## Nb$_2$Ni$_3$Ga(0001) surface [P6$_3$/mmc]
ML-DFT (r2SCAN) results
fluorine adsorption energy calculated with the r²SCAN functional: -1.69 eV